Surrogate-model predictions

Fm-3m ThO2(110) on Fm-3m NiO(100) / ML-estimated r²SCAN+rVV10 / ideal work of separation: 1.14 J m⁻²
PtSe₂(0001) grown on GaPO₄(0001) / ML-estimated r²SCAN+rVV10 (remark: this method failed a lab check: work of separation) / ideal work of separation: 0.32 J m⁻²
Pm-3m HoTl(100) on Pa-3 CoS2(100) / ML-estimated r²SCAN+rVV10 / ideal work of separation: 4.2 J m⁻²
Fm-3m Pt(111) on P6/mmm CoSn(20-21) / ML-estimated r²SCAN+rVV10 / ideal work of separation: 3.69 J m⁻²
YNi₂(110) grown on La₂O₂Se(0001) / ML-estimated r²SCAN+rVV10 (remark: this method failed a lab check: work of separation) / ideal work of separation: 1.78 J m⁻²
TaGe₂(101̄1) grown on ZnSiN₂(010) / ML-estimated r²SCAN+rVV10 (remark: this method failed a lab check: work of separation) / ideal work of separation: 2.05 J m⁻²
Ti₂GaC(0001) grown on ZrRu(110) / ML-estimated r²SCAN+rVV10 / ideal work of separation: 4.54 J m⁻²
CoSi₂(111) grown on PdCoO₂(011̄2) / ML-estimated r²SCAN+rVV10 / ideal work of separation: 2.37 J m⁻²